Machine-learning estimates for materials that may not exist

When manganoquadratite (AgMnAsS$_3$) is calculated with ML-DFT (r2SCAN), the electron band mass is 0.96 m_0. We ran ML-r2SCAN+rVV10 on C$_{10}$H$_8$HgI$_2$N$_2$S$_2$ in C2/c, No. 15 and found that its electron band mass is 3.5 m_0. We ran ML-DFT (r2SCAN) on silver zinc indium fluoride (AgZnInF$_6$) in P4$_2$nm, No. 102 and found that its electron band mass is 0.47 m_0. We ran ML-DFT (r2SCAN) on barium terbium uranium sulfide (Ba$_2$TbUS$_6$) in C2/m, No. 12 and found that its electron band mass is 2.54 m_0. We ran ML-DFT (r2SCAN) on BaZn2N2 in I4/mcm and found that its electron band mass is 0.33 m_0. We ran ML-DFT (r2SCAN) on MoTiIn2O8 in No. 3 and found that its electron band mass is 2.20 m_0. When cesium sodium manganese bromide (Cs$_3$Na$_3$MnBr$_8$) in R$\bar{3}$m, No. 166 is calculated with ML-r2SCAN+U+rVV10, the electron band mass is 0.43 m_0. When LuNi$_2$ClOF$_8$ in P4$_2$/m, No. 84 is calculated with ML-r2SCAN+U, the electron band mass is 10.2 m_0. We ran ML-DFT (r2SCAN) on BaGe$_2$PN$_5$ in Pna2$_1$, No. 33 and found that its electron band mass is 0.52 m_0. When silver copper fluoride (Ag$_3$CuF$_6$) in P2$_1$/c, No. 14 is calculated with ML-DFT (r2SCAN), the electron band mass is 6.7 m_0. When C$_{15}$H$_{11}$NO in Cm, No. 8 is calculated with ML-r2SCAN+rVV10, the electron band mass is 5.4 m_0. We ran ML-DFT (r2SCAN) on Ag$_2$Hf$_3$OF$_{12}$ in R$\bar{3}$m, No. 166 and found that its electron band mass is 0.64 m_0. When Pt2AuF11 in Ibam is calculated with ML-r2SCAN+rVV10, the electron band mass is 9.9 m_0. When C$_{14}$H$_{14}$OSe in P$\bar{1}$, No. 2 is calculated with ML-r2SCAN+rVV10, the electron band mass is 4.8 m_0. We ran ML-DFT (r2SCAN) on lanthanum tantalum niobium oxide (La$_2$TaNbO$_8$) in C2, No. 5 and found that its electron band mass is 3.9 m_0. We ran ML-DFT (r2SCAN) on CsScAlAg$_2$F$_9$ in P$\bar{1}$, No. 2 and found that its electron band mass is 0.67 m_0.